Machine-learning estimates, not calculations

Compound  System  Functional  Result
ferroelectric orthorhombic HfO2  Br substituting for O directly beside the V_O defect  surrogate HSE06  binding energy for Br_O(+1) + v_O(+1) → Br_O–v_O(+2) 0.46 eV
wurtzite AlN  Sr_Al-Ti_Al complex  estimated HSE06  binding energy (positive if they attract) (Fermi level at mid-gap) 0.84 eV
diamond-cubic Ge  1NN complex of an interstitial H atom with substitutional Zn on the Ge site  surrogate HSE06  fixed-charge binding energy for Zn_Ge(-2) + H_i(+1) → Zn_Ge–H_i(-1) 1.1 eV
β-Ga2O3  nearest-neighbor pair of titanium replacing a gallium atom and sodium at a gallium site  surrogate HSE06  binding energy of the neutral pair 3.21 eV